Estimates, from a fitted model

# ML-estimated fundamental band gap [eV]; ML-estimated bulk modulus [GPa]; ML-estimated modulus of elasticity [gigapascals]; ML-estimated coefficient of thermal conductivity [W/(m K)]
LiEu₀.₄Sr₀.₆H₃, 1.89 41.2 85 3.3
Rb₂SnBr₄.₂₅I₁.₇₅, 1.94 11.7 14.9 0.46
Ba₆Lu₂Ti₄O₁₇ (No. 194), 3.72 117 172 1.7
SnAsPO, 0.90 35.7 56 3.3
SiAg₂HgS₄, 2.20 58 46.7 0.40
Sc0.1Gd1.9O3, 5.50 136 157 4.1
Sm₂O₂.₈S₀.₂, 4.40 139 158 3.0
AgBr₀.₉I₀.₁ (No. 225), 2.41 37.7 23.8 0.49
Cs₂In₂Br₆, 2.32 16.6 19.8 0.50
ordered Se₂W₀.₂₅Mo₀.₇₅, 1.54 47.1 85 24
LiAuS2, 1.35 39.1 42.1 2.4
CsCu₃S₂, 1.62 36.8 43.8 0.63
V₁₁(CuO₆)₅, 1.68 66 98 3.4
Bi₂GdO₃.₆As₀.₄Cl, 2.46 74 81 1.2
Y₂Gd₄Cu₃Te₂O₁₄, 2.59 104 112 1.5
Rb₂BaTa₂Se₁₁, 1.60 18.6 26.2 0.56
Sm₂(WO₄)₃, 4.02 72 86 2.1
P21/c BiAgGeO4, 2.76 63 71 1.0
Zn₀.₈₆Mg₀.₁₄WO₄, 3.77 154 141 2.7
Ga0.9Cr0.1Se, 1.72 44.6 54 3.3
BaMg₀.₉Cu₀.₁F₄ (No. 36), 4.86 59 79 1.7
RbErSiS₄, 3.57 28.5 40.0 1.2
GeSe₀.₈₀₀₄O₀.₀₆₉₆S₀.₁I₀.₀₃, 1.31 30.2 39.2 0.76
Ge0.62Sn0.38Bi6Te10, 0.21 35.1 47.0 0.8